Estimates for ideal, clean interfaces

## MAX-phase Ti2AlN(10-10) covered by tetragonal Sn(101)
ML-predicted r2SCAN+rVV10 results
work of separation: 1.8 J/m²

## hexagonal Pm(0001) covered by cubic TbHg(100)
ML-predicted r2SCAN+rVV10 results
work of separation: 2.4 J/m²